# Machine-learning estimates for known or invented materials (not simulated directly)

We ran ML-DFT-r2SCAN on a neutral N monovacancy (V_N) in tetragonal CoLaN3 (space group P4bm, no. 100) (nitrogen chemical potential at its upper limit) and found that its E_f is 0.24 eV.